Machine-learning estimates, not calculations

{"compound": "zinc-blende ZnTe", "space_group": "#216", "system": "vacancy-assisted diffusion of substitutional Re on Zn sites, singly negative", "method": "surrogate r2SCAN", "migration barrier [eV]": 1.8}
{"compound": "zinc-blende GaAs", "space_group": "F-43m", "system": "Ti on Ga's site next to interstitial Fe", "method": "estimated HSE06", "remark": "shallow levels aren't counted", "(1+/2+) level relative to the valence band maximum [eV]": 0.12}
{"compound": "diamond-cubic germanium", "space_group": "#227", "system": "C interstitial paired with a vanadium interstitial", "method": "surrogate HSE06", "E_bind (positive = bound) for (Cᵢ-vanadiumᵢ)¹⁺ from Cᵢ⁰ + vanadiumᵢ¹⁺ [eV]": 1.68}
{"compound": "zinc-blende indium monophosphide", "system": "Cd-on-In substitution paired with a Cu-on-In substitution", "method": "ML-estimated HSE06", "E_bind (positive = bound) for neutral pair from neutral constituents [eV]": 0.34}
{"compound": "alpha-quartz SiO2", "space_group": "P3221", "system": "Ba on Si's site next to F on O's site", "method": "estimated HSE06", "E_bind (positive = bound) for neutral pair from neutral constituents [eV]": 6.5}
{"compound": "bixbyite indium sesquioxide", "space_group": "#206", "system": "Be-on-In substitution paired with a F interstitial", "method": "ML-predicted HSE06", "E_bind (positive = bound) for (Be_In-Fᵢ)²⁻ from Be_In¹⁻ + Fᵢ¹⁻ [eV]": -0.22}
{"compound": "periclase (magnesium monoxide)", "system": "vacancy on the O sublattice paired with a Mn interstitial", "method": "ML-predicted HSE06", "E_bind (positive = bound) for EF = Ev + Eg/2 [eV]": 0.94}
{"compound": "α-aluminium oxide", "system": "As-on-O substitution paired with a Cu interstitial", "method": "surrogate HSE06", "E_bind (positive = bound) for (As_O-Cuᵢ)⁵⁺ from As_O³⁺ + Cuᵢ²⁺ [eV]": -1.36}
{"compound": "m-zirconium oxide", "system": "In-on-Zr substitution paired with a K interstitial", "method": "ML-HSE06", "remark": "shallow levels aren't counted", "(2-/0) level relative to the valence band maximum [eV]": 5.16}
{"compound": "anatase TiO2", "space_group": "I41/amd", "system": "Be on Ti's site next to P on Ti's site", "method": "surrogate HSE06", "E_bind (positive = bound) for (Be_Ti-P_Ti)¹⁻ from Be_Ti²⁻ + P_Ti¹⁺ [eV]": 0.55}
{"compound": "wurtzite AlN", "space_group": "P63mc", "system": "Ti on Al's site next to interstitial Co", "method": "surrogate HSE06", "E_bind (positive = bound) for n-type limit, EF = Ec [eV]": 0.67}
{"compound": "3C-SiC", "space_group": "F-43m", "system": "F on C's site next to interstitial Li", "method": "estimated HSE06", "E_bind (positive = bound) for (F_C-Liᵢ)⁰ from F_C¹⁺ + Liᵢ¹⁺ + 2 e⁻ [eV]": 0.59}